Machine-learning estimates for known or invented materials.

formula & symmetry & method & result \\
\hline
palmierite-type Ba3(PO4)2 & - & ML-r²SCAN & average linear thermal expansion coefficient at 300 K 15.1 ×10⁻⁶ K⁻¹ \\
Sr3Pt4Zn4 & Immm & ML-r²SCAN & average linear thermal expansion coefficient at 300 K 14.4 ×10⁻⁶ K⁻¹ \\
VC & Fm-3m & ML-r²SCAN, quasi-harmonic to first order & mean linear thermal expansion coefficient at 300 K from r2SCAN 7.9 ×10⁻⁶ K⁻¹ \\
Mn3Fe6Ni2Bi3 & P2/m & ML-r²SCAN, quasi-harmonic to first order & mean linear thermal expansion coefficient at 300 K from r2SCAN 16.1 ×10⁻⁶ K⁻¹ \\
Sr8La7Mg9Pt9W3 & P-3m1 & ML-r²SCAN, quasi-harmonic to first order & mean linear thermal expansion coefficient at 300 K from r2SCAN 12.3 ×10⁻⁶ K⁻¹ \\
Ra2La2Zn5O10 & Cm & ML-r²SCAN & average linear thermal expansion coefficient at 300 K 9.8 ×10⁻⁶ K⁻¹ \\
Ca2Mg2Zn3InAu6 & Fdd2 & ML-r²SCAN, quasi-harmonic to first order & mean linear thermal expansion coefficient at 300 K from r2SCAN 17.8 ×10⁻⁶ K⁻¹ \\
Ca2ZrAg5B10 & P4/mmm & ML-r²SCAN & average linear thermal expansion coefficient at 300 K 11.2 ×10⁻⁶ K⁻¹ \\
CrSe & I4_1/amd & ML-r²SCAN & average linear thermal expansion coefficient at 300 K 13.1 ×10⁻⁶ K⁻¹ \\
LaSbO4 & C2/c & ML-r²SCAN & average linear thermal expansion coefficient at 300 K 8.1 ×10⁻⁶ K⁻¹ \\
IrMo(BO3)2 & R-3 & ML-r²SCAN, quasi-harmonic to first order & mean linear thermal expansion coefficient at 300 K from r2SCAN 3.4 ×10⁻⁶ K⁻¹ \\
SbBO3 & P2_1/c & ML-r²SCAN, quasi-harmonic to first order & mean linear thermal expansion coefficient at 300 K from r2SCAN 11.6 ×10⁻⁶ K⁻¹ \\
BaNi3O4 & Cmmm & ML-r²SCAN & average linear thermal expansion coefficient at 300 K 10.9 ×10⁻⁶ K⁻¹ \\
HfN & P63/mmc & ML-r²SCAN, quasi-harmonic to first order & mean linear thermal expansion coefficient at 300 K from r2SCAN 5.8 ×10⁻⁶ K⁻¹ \\
Ga8BiSb7 & F-43m & ML-r²SCAN+rVV10, quasi-harmonic to first order & mean linear thermal expansion coefficient at 300 K from r2SCAN 6.8 ×10⁻⁶ K⁻¹ \\
BeGeO3 & Imm2 & ML-r²SCAN+U & average linear thermal expansion coefficient at 300 K 3.8 ×10⁻⁶ K⁻¹ \\
ZrSnSb & P-62m & ML-r²SCAN, quasi-harmonic to first order & mean linear thermal expansion coefficient at 300 K from r2SCAN 11.7 ×10⁻⁶ K⁻¹ \\
FeNbO4 & I4_1md & ML-r²SCAN, quasi-harmonic to first order & mean linear thermal expansion coefficient at 300 K from r2SCAN 7.0 ×10⁻⁶ K⁻¹ \\
Ta6Ni16P7 & Fm-3m & ML-r²SCAN & average linear thermal expansion coefficient at 300 K 9.0 ×10⁻⁶ K⁻¹ \\
Cs2HgZnF6 & P-31m & ML-r²SCAN, quasi-harmonic to first order & mean linear thermal expansion coefficient at 300 K from r2SCAN 18.9 ×10⁻⁶ K⁻¹ \\
ScSbS & P21/m & ML-r²SCAN+rVV10 & average linear thermal expansion coefficient at 300 K 13.3 ×10⁻⁶ K⁻¹ \\
Al4Ge3S7 & I-42d & ML-r²SCAN & average linear thermal expansion coefficient at 300 K 7.0 ×10⁻⁶ K⁻¹ \\
Y8V2SnN9 & P4/mmm & ML-r²SCAN, quasi-harmonic to first order & mean linear thermal expansion coefficient at 300 K from r2SCAN 8.6 ×10⁻⁶ K⁻¹ \\
LaNi5 & P6/mmm & ML-r²SCAN & average linear thermal expansion coefficient at 300 K 11.2 ×10⁻⁶ K⁻¹ \\